Surrogate-model predictions

4H-SiC (space group P63mc), O on the C sublattice in the first coordination shell of one Hf atom in place of a host Si atom; surrogate HSE06; binding energy (positive if they attract) (Fermi level at mid-gap): 0.93 eV
ferroelectric orthorhombic hafnium oxide, C dopant on an O site neighboring vanadium at an interstitial site; ML-estimated HSE; pair binding energy (C_O^-1 + vanadium_i^+2 → (C_O–vanadium_i)^+1, > 0 is attractive): 2.41 eV
monoclinic ZrO2, Ca on Zr's site next to Mn on Zr's site; ML-estimated HSE06; binding energy of the neutral pair: 0.71 eV
w-AlN, first-neighbour pair formed by the S_N substitutional defect and the La-on-Al substitution; ML-estimated HSE06; complex binding energy for total charge +1: 0.05 eV
bixbyite In2O3, nearest-neighbor pair of Si on the O site and Si replacing an In atom; ML-HSE06; pair binding energy at total charge +7: -0.07 eV
crystalline InGaZnO4, with Ga and Zn ordered in rows, Hf on Zn's site next to interstitial O; ML-HSE06; fixed-charge binding energy (q = +2): 0.29 eV
zinc-blende BAs, Al at a site normally held by B in the first coordination shell of the In-on-B substitution; ML-estimated HSE06; complex binding energy for total charge 0: -0.14 eV
wurtzite GaN, nearest-neighbour pair of the Cl interstitial and substitutional In on the Ga site; ML-HSE06; binding energy for In_Ga(0) + Cl_i(0) → In_Ga–Cl_i(0): 0.13 eV
Hf0.5Zr0.5O2 in hafnia's polar orthorhombic form, with Hf and Zr in alternate (001) planes, F_i-H_i pair; estimated HSE06; complex binding energy, F_i(-1) + H_i(-1) → F_i–H_i(-2): 0.23 eV
α-quartz SiO2, interstitial iron beside substitutional lithium on the silicon sublattice; surrogate HSE06; pair binding energy for a Fermi level at the valence band's top: 1.33 eV